Machine-learning estimates, not calculations

monoclinic hafnium oxide (P2₁/c), Ta substituting for Hf paired with vanadium at an interstitial site; ML-predicted hybrid DFT (HSE06); E_bind (Ta_{Hf} (q = +1) + vanadiumᵢ (q = 0) → (Ta_{Hf}-vanadiumᵢ) (q = +1), energy cost of separating the pair): 0.32 eV